Surrogate-model predictions

Task: estimate the ML-estimated DFT (r2SCAN) result for vacancy-mediated Ag diffusion on the Ge sublattice in diamond-cubic germanium (q = +2).
Answer: migration barrier 0.95 eV

Q: What does ML-predicted hybrid DFT (HSE06) give for the Zr_Hf-As_O complex in baddeleyite-type hafnium(IV) oxide (remark: shallow levels aren't counted)?
A: The E(+5/+3) - E_VBM is 1.69 eV.